Estimated by a model fitted to DFT

Formula; Functional; Remark; Interfacial work of separation [J m-2]
CsCl-type YAg (111) grown on SiC (100) (F4̄3m); ML-predicted r2SCAN+rVV10; this method failed a lab check: work of separation; 3.95
Pm-3m LaZn(110) on P-3m1 MgCl2(0001); ML-predicted r2SCAN+rVV10; this method failed a lab check: work of separation; 0.34
R-3c Ni3C(10-14) on I-42d AgGaTe2(101); ML-predicted r2SCAN+rVV10; this method failed a lab check: work of separation; 2.42
cubic YPd₃ (100) grown on pyroxene-type BiGaO₃ (010); ML-predicted r2SCAN+rVV10; this method failed a lab check: work of separation; 1.34
hexagonal Si₃N₄ (101̄0) grown on half-Heusler YPtSb (110); ML-predicted r2SCAN+rVV10; -; 2
Pm-3n Mo3Si(100) on Pnma Pt2Ge3(201); ML-predicted r2SCAN+rVV10; -; 3.54
cubic MgPd (100) grown on hexagonal TiB₂ (0001); ML-predicted r2SCAN+rVV10; -; 4.5
cubic La₂Hf₂O₇ (110) grown on cubic SrN₂O₆ (110); ML-predicted r2SCAN+rVV10; -; 0.85
Pm-3m Ti3AlN(111) on P6222 NbGe2(0001); ML-predicted r2SCAN+rVV10; -; 4.33
tetragonal SrMoO₄ (101) grown on olivine-type BeAl₂O₄ (100); ML-predicted r2SCAN+rVV10; -; 1.31
rhombohedral Ti₅Al₂C₃ (0001) grown on cubic KMnF₃ (111); ML-predicted r2SCAN+rVV10; this method failed a lab check: work of separation; 2.63
Ga (010)–C49-structured TiSi₂ (111) interface; ML-predicted r2SCAN+rVV10; this method has passed no lab check, and failed one on pairs that react; 1.79
cubic MgAg (110) grown on tetragonal HfH₂ (112); ML-predicted r2SCAN+rVV10; -; 2.14
Fm-3m ZrB12(100) on Fm-3m LuS(100); ML-predicted r2SCAN+rVV10; -; 2.64
face-centered cubic Pt (111) grown on orthorhombic V₂MoO₈ (010); ML-predicted r2SCAN+rVV10; this method failed a lab check: work of separation; 1.25
CsCl-type VTc (110) grown on cubic PtAl (110); ML-predicted r2SCAN+rVV10; -; 3.8
tetragonal Nb₅Se₄ (100) grown on tetragonal Mo₅Si₃ (100); ML-predicted r2SCAN+rVV10; -; 1.78
Cmce Bi2TeO6(010) on C2/c LaNbO4(010); ML-predicted r2SCAN+rVV10; -; 1.66
I41/amd Sn(110) on Pm-3n Nb3Au(110); ML-predicted r2SCAN+rVV10; -; 3.11
Pnnm Pd2B(110) on P63/mmc Sm(0001); ML-predicted r2SCAN+rVV10; -; 3.07
tetragonal NbPd₃ (001) grown on tetragonal Sn (100); ML-predicted r2SCAN+rVV10; -; 3.03
P63/mmc NbSe2(0001) on P4bm Ba2TiSi2O8(110); ML-predicted r2SCAN+rVV10; this method failed a lab check: work of separation; 0.6
orthorhombic Ni₃B (001) grown on orthorhombic WTe₂ (001); ML-predicted r2SCAN+rVV10; -; 1.38
rhombohedral PtTe (0001) grown on tetragonal ScPO₄ (100); ML-predicted r2SCAN+rVV10; this method failed a lab check: work of separation; 0.32